# Properties predicted by machine learning for materials that may not exist

With ML-r2SCAN meta-GGA, we obtain for NpBi$_{2}$Rb$_{3}$S$_{6}$ (C2/m, No. 12) an ε$_{elec}$ from r2SCAN of 5.98.
Calculations on H$_{3}$P$_{7}$O$_{9}$ (C2/c, No. 15) with ML-r2SCAN meta-GGA yield a high-frequency dielectric constant ε$_{∞}$ of 2.89.
Calculations on SrKF$_{3}$ (Pm$\bar{3}$m, No. 221) with ML-r2SCAN meta-GGA yield a high-frequency dielectric constant ε$_{∞}$ of 1.91.
With ML-HSE06 hybrid DFT, we obtain for SrCaMgAs2 (Cmc21) a high-frequency dielectric constant ε$_{∞}$ of 7.58.
With ML-r²SCAN and r²SCAN+rVV10, we obtain for Au$_{3}$ScY$_{2}$Se$_{6}$ (C2/m, No. 12) a high-frequency dielectric constant ε$_{∞}$ of 7.38.
Calculations on Ag$_{3}$CuZr$_{3}$Rb$_{2}$Se$_{6}$S$_{3}$ (P$\bar{1}$, No. 2) with ML-r2SCAN meta-GGA yield an ε$_{elec}$ from r2SCAN of 7.46.
With ML-HSE06 hybrid DFT, we obtain for V$_{4}$Co$_{3}$TiO$_{12}$ (P$\bar{1}$, No. 2) a high-frequency dielectric constant ε$_{∞}$ of 6.20.
Calculations on GaMnNd$_{3}$O$_{7}$ (P6$_{3}$, No. 173) with ML-HSE06 hybrid DFT yield a high-frequency dielectric constant ε$_{∞}$ of 4.05.
With ML-HSE06, on the structure from r²SCAN+U, we obtain for CaLaCrTiO6 (P21) a high-frequency dielectric constant ε$_{∞}$ of 5.00.
With ML-HSE06 hybrid DFT, we obtain for ordered Sr$_{0.5}$Ca$_{0.5}$In$_{2}$As$_{2}$ (R$\bar{3}$m, No. 166) a high-frequency dielectric constant ε$_{∞}$ of 11.4.
Calculations on LiTi$_{2}$As$_{3}$O$_{12}$ (Pcca, No. 54) with ML-r2SCAN meta-GGA yield an ε$_{elec}$ from r2SCAN of 3.64.
Calculations on GaLiSiSe$_{4}$ (R3c, No. 161) with ML-HSE06 hybrid DFT yield a high-frequency dielectric constant ε$_{∞}$ of 5.05.
Calculations on Ba2NiTeO6 (Fm-3m) with ML-r2SCAN meta-GGA yield a high-frequency dielectric constant ε$_{∞}$ of 4.35.
Calculations on Nb$_{2}$ScCs$_{3}$O$_{8}$ (P$\bar{3}$m1, No. 164) with ML-DFT (PBEsol) yield a high-frequency dielectric constant ε$_{∞}$ of 3.57.
Calculations on Zn$_{3}$V$_{2}$Mn$_{3}$La$_{8}$O$_{26}$ (I4/mcm, No. 140) with ML-r2SCAN meta-GGA yield a high-frequency dielectric constant ε$_{∞}$ of 5.71.
Calculations on Zr$_{2}$PbSrO$_{6}$ (Imm2, No. 44) with ML-r2SCAN meta-GGA yield an ε$_{elec}$ from r2SCAN of 4.95.
With ML-HSE06, on the structure from r²SCAN, we obtain for AuGaAl$_{7}$N$_{9}$ (I$\bar{4}$3m, No. 217) an optical dielectric constant ε$_{∞}$ calculated with HSE06 of 5.33.
Calculations on SnV3O8 (Cm) with ML-HSE06 hybrid DFT yield a high-frequency dielectric constant ε$_{∞}$ of 5.39.
With ML-HSE06 hybrid DFT, we obtain for In3AgAu2C3N18O9 (P21/c) a high-frequency dielectric constant ε$_{∞}$ of 3.30.
Calculations on MgBa$_{2}$Te$_{3}$ (P1, No. 1) with ML-HSE06 hybrid DFT yield a high-frequency dielectric constant ε$_{∞}$ of 5.62.
With ML-r2SCAN meta-GGA, we obtain for Cs$_{3}$BiP$_{2}$O$_{8}$ (P$\bar{3}$m1, No. 164) an ε$_{elec}$ from r2SCAN of 3.00.
With ML-r2SCAN meta-GGA, we obtain for Pb7MgGe8O24 (Pm-3m) an ε$_{elec}$ from r2SCAN of 5.72.
Calculations on Lu$_{16}$O$_{16}$TeSe$_{7}$ (C2/m, No. 12) with ML-HSE06 hybrid DFT yield a high-frequency dielectric constant ε$_{∞}$ of 5.28.
With ML-r²SCANh, we obtain for NiMo2Pb2CSe8O5 (P21/m) a high-frequency dielectric constant ε$_{∞}$ of 6.50.